# ML estimates for possibly hypothetical materials (not first-principles results)

Q: What does ML-r2SCAN+U give for Gd3In3O8 (C2/m) (remark: without LO-TO splitting)?
A: The highest zone-center phonon is 601 cm-1.

Task: estimate the ML-r²SCAN result for Cu6TiVSe8 (F-43m) (remark: without LO-TO splitting).
Answer: highest zone-center phonon 365 cm-1

Task: estimate the ML-r2SCAN+rVV10 result for C2H7O8PSr (P2_1/c, No. 14) (remark: without LO-TO splitting).
Answer: highest zone-center phonon 3644 cm-1

Task: estimate the ML-r2SCANh result for MoMg3N4 (Pmn2_1, No. 31) (remark: without LO-TO splitting).
Answer: highest zone-center phonon 895 cm-1

Q: What does ML-r2SCAN+rVV10 give for Ca5Ge2Te2 (Cmce, No. 64) (remark: without LO-TO splitting)?
A: The highest zone-center phonon is 255 cm-1.

Task: estimate the ML-r²SCAN result for Y2CH (R-3m, No. 166) (remark: without LO-TO splitting).
Answer: highest zone-center phonon 746 cm-1

Task: estimate the ML-r²SCAN result for K2Ga2Sn2Ge3Os3 (Pm, No. 6) (remark: without LO-TO splitting).
Answer: highest zone-center phonon 286 cm-1

Q: What does ML-r²SCAN give for Si2Ag2Ge3O11 (Pbca) (remark: without LO-TO splitting)?
A: The highest zone-center phonon is 1104 cm-1.

Task: estimate the ML-r²SCAN result for TiCo4O8 (C2/m, No. 12) (remark: without LO-TO splitting).
Answer: highest zone-center phonon 723 cm-1

Q: What does ML-r²SCAN give for AuRb8CsO (Cmcm, No. 63) (remark: without LO-TO splitting)?
A: The highest zone-center phonon is 218 cm-1.

Task: estimate the ML-r²SCAN result for ordered Ba0.5Sr0.5ZnOS (P3m1, No. 156) (remark: without LO-TO splitting).
Answer: highest zone-center phonon 596 cm-1

Q: What does ML-r2SCAN+U give for VTiBO6 (P222, No. 16) (remark: without LO-TO splitting)?
A: The highest zone-center phonon is 1208 cm-1.

Q: What does ML-r²SCAN give for La2O3 (Fdd2) (remark: without LO-TO splitting)?
A: The highest zone-center phonon is 503 cm-1.

Task: estimate the ML-r2SCAN+U result for ZnWO3 (P-1) (remark: without LO-TO splitting).
Answer: highest zone-center phonon 781 cm-1

Q: What does ML-r²SCAN give for Ni4CaAs2 (P4_2/mnm, No. 136) (remark: without LO-TO splitting)?
A: The highest zone-center phonon is 278 cm-1.

Q: What does ML-r²SCAN give for Nb10In6C (P-31m) (remark: without LO-TO splitting)?
A: The highest zone-center phonon is 499 cm-1.